{"compound": "CdDyCsSe3", "space_group": "Cmcm", "system": "T = 300 K", "method": "ML-r2SCAN+rVV10", "κ_L at 100 nm grain size [W m-1 K-1]": 1.09}
{"compound": "Cu2ZnBaO4", "space_group": "Amm2", "system": "T = 300 K", "method": "ML-r2SCAN", "κ_L at 100 nm grain size [W m-1 K-1]": 2.72}
{"compound": "LuI3O9", "space_group": "P6_3", "system": "T = 300 K", "method": "ML-r2SCAN", "κ_L at 100 nm grain size [W m-1 K-1]": 0.91}
{"compound": "Au2InSbO4", "space_group": "P1", "system": "at 300 K", "method": "ML-r2SCAN+rVV10", "κ_L at 100 nm grain size [W m-1 K-1]": 2.37}
{"compound": "CuBiGeS4", "space_group": "I-4", "system": "at 300 K", "method": "ML-r2SCAN+rVV10", "κ_L at 100 nm grain size [W m-1 K-1]": 0.97}
{"compound": "Zn3CaSr2Ba3P6", "space_group": "P2_1", "system": "T = 300 K", "method": "ML-r2SCAN+rVV10", "κ_L at 100 nm grain size [W m-1 K-1]": 1.27}
{"compound": "ZrIn3SO5", "space_group": "P-1", "system": "at 300 K", "method": "ML-r2SCAN", "κ_L at 100 nm grain size [W m-1 K-1]": 2.08}
{"compound": "BeHgSe2", "space_group": "Cm", "system": "T = 300 K", "method": "ML-r2SCAN", "κ_L at 100 nm grain size [W m-1 K-1]": 0.96}
{"compound": "TiZrCaSrO6", "space_group": "F-43m", "system": "T = 300 K", "method": "ML-r2SCAN", "κ_L at 100 nm grain size [W m-1 K-1]": 2.43}
{"compound": "HfMnO3", "space_group": "P2_1/m", "system": "T = 300 K", "method": "ML-r2SCAN+rVV10", "κ_L at 100 nm grain size [W m-1 K-1]": 4.26}
{"compound": "Cr4Sn4SbMo3O24", "space_group": "I-4", "system": "T = 300 K", "method": "ML-r2SCAN", "κ_L at 100 nm grain size [W m-1 K-1]": 6.6}
{"compound": "GaOI", "space_group": "P4/nmm", "system": "at 300 K", "method": "ML-r2SCAN+rVV10", "κ_L at 100 nm grain size [W m-1 K-1]": 3.67}
{"compound": "Sc2ZnGeN4", "space_group": "I-42m", "system": "T = 300 K", "method": "ML-r2SCAN", "κ_L at 100 nm grain size [W m-1 K-1]": 13.6}
{"compound": "WLu2O6", "space_group": "P321", "system": "T = 300 K", "method": "ML-r2SCAN", "κ_L at 100 nm grain size [W m-1 K-1]": 2.16}
{"compound": "RbTiIO6", "space_group": "C2/m", "system": "at 300 K", "method": "ML-r2SCAN", "κ_L at 100 nm grain size [W m-1 K-1]": 2.29}
{"compound": "Ga3Li3Ge2Te5Se3", "space_group": "P-1", "system": "T = 300 K", "method": "ML-r2SCAN+rVV10", "κ_L at 100 nm grain size [W m-1 K-1]": 1.17}
{"compound": "SnH2Se2O6", "space_group": "P2_1/c", "system": "T = 300 K", "method": "ML-r2SCAN+rVV10", "κ_L at 100 nm grain size [W m-1 K-1]": 2.02}
{"compound": "Rb2CaV2O7", "space_group": "P21/c", "system": "at 300 K", "method": "ML-r2SCAN", "κ_L at 100 nm grain size [W m-1 K-1]": 0.75}
{"compound": "C16H15N2O3P", "space_group": "P-1", "system": "at 300 K", "method": "ML-r2SCAN+rVV10", "κ_L at 100 nm grain size [W m-1 K-1]": 1.57}
{"compound": "Ta2Zn4O9", "space_group": "P-3c1", "system": "T = 300 K", "method": "ML-r2SCAN+U", "κ_L at 100 nm grain size [W m-1 K-1]": 2.31}
{"compound": "InAl7Ca4O16", "space_group": "P3m1", "system": "T = 300 K", "method": "ML-r2SCAN", "κ_L at 100 nm grain size [W m-1 K-1]": 3.02}
{"compound": "BaGeMoO6", "space_group": "P4_2nm", "system": "T = 300 K", "method": "ML-r2SCAN+U", "κ_L at 100 nm grain size [W m-1 K-1]": 2.26}
{"compound": "ordered Hf0.75Ti0.25O2", "space_group": "I-42m", "system": "T = 300 K", "method": "ML-r2SCAN", "κ_L at 100 nm grain size [W m-1 K-1]": 2.72}
{"compound": "Co2GeO3", "space_group": "P-1", "system": "T = 300 K", "method": "ML-r2SCAN+U", "κ_L at 100 nm grain size [W m-1 K-1]": 3.17}
{"compound": "trisilicon tetranitride (Si3N4)", "space_group": "P6_3/m", "system": "T = 300 K", "method": "ML-r2SCAN", "κ_L at 100 nm grain size [W m-1 K-1]": 57}
{"compound": "Zn2Mg2SiGeO8", "space_group": "P-3", "system": "T = 300 K", "method": "ML-r2SCAN+U", "κ_L at 100 nm grain size [W m-1 K-1]": 5.6}
{"compound": "Ga2ScYSr4Se5S5", "space_group": "P4/nmm", "system": "T = 300 K", "method": "ML-r2SCAN+rVV10", "κ_L at 100 nm grain size [W m-1 K-1]": 1.68}
{"compound": "SbAsSe3", "space_group": "C2/m", "system": "T = 300 K", "method": "ML-r2SCAN+rVV10", "κ_L at 100 nm grain size [W m-1 K-1]": 1.01}
{"compound": "Cu2Yb4Rb2Si2O13", "space_group": "P1", "system": "T = 300 K", "method": "ML-r2SCAN", "κ_L at 100 nm grain size [W m-1 K-1]": 1.75}
{"compound": "BiScO2Te", "space_group": "I4mm", "system": "T = 300 K", "method": "ML-r2SCAN", "κ_L at 100 nm grain size [W m-1 K-1]": 2.12}
{"compound": "Ti2Mg3CaS8", "space_group": "I-4", "system": "T = 300 K", "method": "ML-r2SCAN+rVV10", "κ_L at 100 nm grain size [W m-1 K-1]": 1.63}
{"compound": "Nb3La3Ba2O14", "space_group": "R-3m", "system": "T = 300 K", "method": "ML-r2SCAN", "κ_L at 100 nm grain size [W m-1 K-1]": 1.77}